Task: estimate the ML-r2SCAN meta-GGA result for Mg5O2(PO4)2 (P-1).
Answer: average elastic wave velocity vm 4.9 km s⁻¹

Task: estimate the ML-r2SCAN meta-GGA result for monoclinic Sn4Ga (C2/m).
Answer: average elastic wave velocity vm 1.6 km s⁻¹

Q: What does ML-r2SCAN meta-GGA give for orthorhombic AuNb5Ta6 (Immm)?
A: The average elastic wave velocity vm is 2.3 km s⁻¹.

Task: estimate the ML-r2SCAN meta-GGA result for tetragonal Ga4Ir3RuSn2 (P-4m2).
Answer: average elastic wave velocity vm 2.1 km s⁻¹

Task: estimate the ML-r2SCAN meta-GGA result for rhombohedral AgIr3Mg2 (R-3m).
Answer: average elastic wave velocity vm 2.5 km s⁻¹

Q: What does ML-r2SCAN meta-GGA give for tetragonal Zr3Ge (I-4)?
A: The average elastic wave velocity vm is 3.2 km s⁻¹.

Q: What does ML-r²SCAN+U give for triclinic Ba2Mn3P6PbO24 (P-1)?
A: The average elastic wave velocity vm is 3.4 km s⁻¹.

Q: What does ML-r²SCAN+rVV10 give for La3ZrSb4 (Cmmm)?
A: The average elastic wave velocity vm is 2.7 km s⁻¹.

Q: What does ML-r2SCAN meta-GGA give for hexagonal YbEuSi4N7 (P6_3mc)?
A: The average elastic wave velocity vm is 4.8 km s⁻¹.

Task: estimate the ML-r2SCAN meta-GGA result for trigonal Al3Co4Ti2 (P-3m1).
Answer: average elastic wave velocity vm 4.5 km s⁻¹

Q: What does ML-r2SCAN meta-GGA give for GeV16S24 (P-1)?
A: The average elastic wave velocity vm is 3.9 km s⁻¹.

Task: estimate the ML-r2SCAN meta-GGA result for cubic VTa11B2C11 (F-43m).
Answer: average elastic wave velocity vm 4.4 km s⁻¹

Task: estimate the ML-r2SCAN meta-GGA result for La4Re7P6 (Im-3m).
Answer: average elastic wave velocity vm 3.1 km s⁻¹

Task: estimate the ML-r2SCAN meta-GGA result for hexagonal CuZrRhMg3Y3 (P-6).
Answer: average elastic wave velocity vm 2.6 km s⁻¹

Task: estimate the ML-r2SCAN meta-GGA result for tetragonal Sn3Fe12Ti5Sb4 (P4/mmm).
Answer: average elastic wave velocity vm 3.2 km s⁻¹

Task: estimate the ML-r2SCAN meta-GGA result for hexagonal Au2NiAlCa (P6_3/mmc).
Answer: average elastic wave velocity vm 2.0 km s⁻¹

Task: estimate the ML-r2SCAN meta-GGA result for Zr2Nb4In3Ga3B3 (Cmmm).
Answer: average elastic wave velocity vm 3.7 km s⁻¹

Q: What does ML-r2SCAN meta-GGA give for Mg3PtAl3In2 (P-62m)?
A: The average elastic wave velocity vm is 2.5 km s⁻¹.

Q: What does ML-r2SCAN meta-GGA give for tetragonal Mg3Zn2Si5SnPt4 (I4/mmm)?
A: The average elastic wave velocity vm is 2.2 km s⁻¹.

Task: estimate the ML-r2SCAN meta-GGA result for orthorhombic Zr2Ca2O5 (Imma).
Answer: average elastic wave velocity vm 4.4 km s⁻¹

Task: estimate the ML-r²SCAN+U result for MnZnF4 (P-1).
Answer: average elastic wave velocity vm 3.0 km s⁻¹

Task: estimate the ML-r2SCAN meta-GGA result for tetragonal Zr2P4H3F (I4/mmm).
Answer: average elastic wave velocity vm 3.2 km s⁻¹

Q: What does ML-r2SCAN meta-GGA give for trigonal PbCd2Zr5B8 (P3m1)?
A: The average elastic wave velocity vm is 3.9 km s⁻¹.

Q: What does ML-r²SCAN+U give for La6Cr7Te3Mo2O37 (P-1)?
A: The average elastic wave velocity vm is 3.3 km s⁻¹.